# Values estimated by a neural network for possibly hypothetical materials (not first-principles results)

1. LiScTiS4 in Imma: ML-r2SCAN largest gap in the vibrational density of states (VDOS) 0 cm⁻¹
2. Rh6Mn5As in P-3m1: ML-r2SCAN D(EF) 0.410 per eV per atom
3. I41/amd thorium tetrachloride (001) on top of P3221 silica(10-10): ML-r2SCAN+rVV10 d_min (film–substrate) 2.03 angstrom
4. Mg2CeSi2 in P4/mmm: ML-r2SCAN ρ0 × λ 40.9 ×10⁻¹⁶ Ω m²